{"formula": "CoHf3N4 (110)", "sg": "Pm-3m", "xc": "ML-r2SCAN", "work function [eV]": 2.74}
{"formula": "YMoN2", "sg": "P4/mmm", "case": "(110) surface", "xc": "ML-r2SCAN", "work function [eV]": 2.37}
{"formula": "HfCuGaAl (110)", "sg": "Pmmm", "xc": "ML-r2SCAN", "work function [eV]": 4.19}
{"formula": "La3Tl", "sg": "Pm-3m", "case": "(211) surface", "xc": "ML-r2SCAN", "work function [eV]": 2.88}
{"formula": "Ba2PtSn6", "sg": "P-3m1", "case": "(0001) surface", "xc": "ML-r2SCAN", "work function [eV]": 3.27}
{"formula": "Mg5PtAu6 (001)", "sg": "Immm", "xc": "ML-r2SCAN", "work function [eV]": 4.32}
{"formula": "Ti8Al8Zn7RhAu8 (010)", "sg": "Pmmm", "xc": "ML-r2SCAN", "work function [eV]": 4.36}
{"formula": "Pt3Bi4 (001)", "sg": "C2/m", "xc": "ML-r2SCAN", "work function [eV]": 4.15}